Note: every value here is a machine-learned estimate of the named method's result; none was calculated or measured. Some random noise has been added.

Applied to VGe2 on SiGe(001) with an interstitial Nb atom at the interface (remark: an idealized interface), estimated r2SCAN gives the interfacial segregation energy (energy at the preferred interface site, taking the semiconductor interior as zero) as about -2.61 eV.
For the segregation energy (negative when the best interface site is more stable than a site inside the semiconductor) of the Ni interstitial at the Rh2Ge/Ge(111) interface (remark: an idealized interface), estimated r2SCAN yields -1.4 eV.
Modelling interstitial Hf at the interface that Si(001) forms with amorphous TiO2 (remark: an idealized interface; a learned potential made the glass) with estimated r2SCAN, one finds that the segregation energy (dopant energy at the best interface site minus that inside the semiconductor) is -3.85 eV.
Method: estimated r2SCAN; property: dopant segregation energy (best interface site relative to the semiconductor interior, negative if the interface is preferred); structure: substitutional S at the interface of NiGa on Ge(001) (remark: an idealized interface); value: -1.74 eV.
For the segregation energy for the Cl interstitial sitting between the LaRu2 (relaxed from COD 1523459) film and the Ge(001) surface (remark: an idealized interface), the estimated r2SCAN value is -4.8 eV.
For As substituting for Si sitting between the NbH2 film and the Si(110) surface (remark: an idealized interface), the estimated r2SCAN segregation energy (best interface site versus semiconductor bulk, negative values favour pile-up) is -0.87 eV.
In this work, the segregation energy for substitutional B placed at the Na-on-Ge(110) interface (remark: an idealized interface) at the estimated r2SCAN level is about 0.06 eV.
For the minimum segregation energy (interface minus semiconductor interior, at the most favourable site) of NbS on Si(001) with the Co_i defect at the interface (remark: an idealized interface), estimated r2SCAN yields about -2.4 eV.
Our estimated r2SCAN estimate of the best-site segregation energy (interface minus semiconductor interior) for the Se-on-Si substitution at the junction of YPt2 and Si(001) (remark: an idealized interface) is -1.9 eV.
Here the segregation energy for an interface between C49-TiSi2 (C49) and SiGe(001) containing Mg substituting for Si (remark: an idealized interface) is given by estimated r2SCAN as -1.72 eV.
According to estimated r2SCAN, the segregation energy (energy change on moving the dopant from inside the semiconductor to its most stable interface site) for an interstitial Ni atom in the interfacial region of VGe2 (CrSi2 type)/Si(110) (remark: an idealized interface) equals -1.8 eV.
Our estimated r2SCAN estimate of the interfacial dopant segregation energy for the Mn interstitial placed at the Hf5Ge3 (Mn5Si3 type)-on-Si(001) interface (remark: an idealized interface) is -2.94 eV.
At the estimated r2SCAN level, the dopant segregation energy (best interface site relative to the semiconductor interior, negative if the interface is preferred) for an interface between Hf5Ga3 (relaxed from COD 1523286) and SiGe(110) containing the S interstitial (remark: an idealized interface) is about -2.3 eV.
The estimated r2SCAN prediction for the dopant segregation energy (best interface site relative to the semiconductor interior, negative if the interface is preferred) of the LaGe (relaxed from COD 7222537)/Ge(001) heterointerface hosting an extra N atom between lattice sites (remark: an idealized interface) is -3.8 eV.
